C₅H₁₂PtN₂O₉ [P-1] | ML-r²SCAN+U+rVV10 | heat of formation -0.73 eV atom⁻¹